We used a machine-learned model to estimate what the named method would give for every value below; these are not calculations or measurements. Some random noise has been added.

With the ML-estimated HSE06 functional, the binding energy (cost of moving the two defects far apart, all species neutral) for a complex of a single W atom replacing Ge and a substitutional Cl atom at nearest-neighbour separation in Ge (Fd-3m) works out to 1.97 eV.
At the ML-estimated HSE06 level, the neutral-pair binding energy (positive when the pair is more stable than its separate neutral parts) for SiGe with one Sr atom in place of a host Ge atom sitting right next to Ga substituting for Ge is about 0.9 eV.
The ML-estimated r2SCAN impurity-modified work of separation for Fe(110) on Pd-ended PdCoO2(0001) (delafossite structure) with 5.8 atoms of Mg per square nanometre trapped beneath the film (remark: not checked against measurements) is 2.6 J/m2.
Note on GdSi on SiGe(001) with substitutional Sn at the interface (remark: an idealized interface): dopant segregation energy (best interface site relative to the semiconductor interior, negative if the interface is preferred) with ML-estimated r2SCAN is about -0.6 eV.
We consider an interstitial vanadium atom and the Ni_Si substitutional defect side by side in SiGe (F-43m) (remark: all defects neutral), for which the ML-estimated HSE06 pair binding energy is about 2.2 eV.
If you need the relaxed work of separation (cost per unit area of detaching the film, with the impurity on the more favourable face) for the Au(111)/Nb-ended NbB2(0001) (aluminium diboride structure) boundary decorated with a sheet density of 6.0e14 C atoms per cm² (remark: this method has passed no lab check, and failed one on pairs that react), ML-estimated r2SCAN+rVV10 gives 2.95 J/m2.
If you need the segregation energy (best interface site versus semiconductor bulk, negative values favour pile-up) for one Ag atom in an interstitial position at the interface between Os (hcp) and Si(111) (remark: an idealized interface), ML-estimated r2SCAN gives -2.1 eV.
If you need the neutral-state binding energy for Ge (Fd-3m) with As on the Ge sublattice sitting right next to In on a host lattice site, ML-estimated HSE06 gives 1.7 eV.
For reference, the ML-estimated r2SCAN best-site segregation energy for substitutional Se on the Si site at the Si(001) face beneath a layer of amorphous Y2O3 (remark: an idealized interface; a learned potential made the glass) is -0.8 eV.
As for the 1NN complex of one Ca atom in place of a host Si atom with an extra C atom between lattice sites in SiGe (F-43m) (remark: all defects neutral), the pair binding energy with ML-estimated HSE06 comes out at 1.8 eV.
What does ML-estimated r2SCAN give for the relaxed film-substrate work of separation of Au(111) on LiTaO3(10-10) (lithium niobate structure) with a sheet density of 9.9e14 P atoms per cm² trapped beneath the film (remark: not checked against measurements)? about 0.4 J/m².
Checked the ML-estimated HSE06 binding energy (neutral pair relative to its separate neutral parts, positive if bound) for a substitutional Pt atom immediately neighbouring La substituting for Si in silicon and got about 1.5 eV.
The table lists the ML-estimated r2SCAN solute segregation energy (energy with the dopant at its preferred interface site less that with it in the semiconductor) for substitutional C on the Ge site at an interface site in the TiAl2/Ge(001) stack (remark: an idealized interface) as about -1.7 eV.
ML-estimated HSE06 predicts the defect-pair binding energy for the Al_Zr substitutional defect and As at a site normally held by O side by side in monoclinic ZrO2 (remark: all defects neutral) to be 1.9 eV.
